Calculated results with some random noise added

The C_N-Mn_Ga complex in α-GaN was studied in approximate HSE06 (remark: the host may rearrange around C_N(+3)), where its binding energy evaluated at the valence band's top equals 0.99 eV.
Mg on Si's site next to Sc on Si's site in 4H-SiC was studied in approximate HSE06, where its binding energy (positive if they attract) (Fermi level at mid-gap) equals -0.71 eV.
Within approximate HSE06, a single Cl atom replacing O and one N atom in place of a host O atom on neighbouring sites in monoclinic ZrO2 (remark: Cl_O–N_O(+6) may not be converged; Cl_O–N_O(+5) may not be converged) is found to have a (+6/+5) level measured from the valence band maximum of 1.02 eV.
A single Te atom replacing Si and a single As atom replacing Si on neighbouring sites in silicon was studied in approximate HSE06, where its neutral binding energy equals 1.12 eV.